Estimates for ideal, clean interfaces

Task: estimate the ML-predicted r²SCAN+rVV10 result for the BaNbO₃ (111)/SrPd₂ (111) interface.
Answer: work of separation 3.17 J/m²

Task: estimate the ML-predicted r²SCAN+rVV10 result for the PdGa (100)/tetragonal ZrO₂ (001) interface (remark: this method failed a lab check: work of separation).
Answer: work of separation 1.01 J/m²